Calculated results with some random noise added

monoclinic HfO2, one Y atom in place of a host Hf atom with W substituting for Hf as its nearest neighbour | approximate HSE06 | binding energy of the neutral pair: 3.53 eV
2H-WS2 [P63/mmc], complex of Cl at a S site and Mo in place of one W atom | approximate HSE06 | binding energy associated with Cl_S(+1) + Mo_W(0) → Cl_S–Mo_W(+1): -0.04 eV
β-Si3N4 [P63/m], B_Si-Si_N pair | approximate HSE06 (remark: B_Si–Si_N(0) can rearrange into a lower defect; B_Si–Si_N can rearrange into a lower defect) | binding energy of the neutral pair: 4.02 eV
monoclinic Ga2O3, Li_Ga substitutional defect with the C-on-O substitution as its nearest neighbour | approximate HSE06 (remark: C_O–Li_Ga(-1) has rearranged away from the named sites; C_O–Li_Ga(-2) has rearranged away from the named sites) | transition level above valence band (-1/-2): 3.56 eV